Surrogate-model predictions for real and hypothetical materials (not first-principles results).

| formula | space group | theory | remark | result |
|---|---|---|---|---|
| P-6m2 NbN(10-10) on top of Fm-3m MgO(100), fit 2 | - | ML-r²SCAN+rVV10 with HSE06 band edges | this method failed a lab check | electron barrier 4.37 eV |
| Sc6Se5 | Immm, No. 71 | ML-r2SCAN | - | energy of formation -1.62 eV/atom |